Surrogate-model predictions for possibly hypothetical materials (not calculations)

With ML-r²SCAN, we obtain for a dilute As impurity in cubic Pd [Fm3̄m] a heat of solution from its element of -0.95 eV.
With ML-r²SCAN, we obtain for orthorhombic AgMgSr₂ [Amm2] a shear modulus of 10.1 GPa.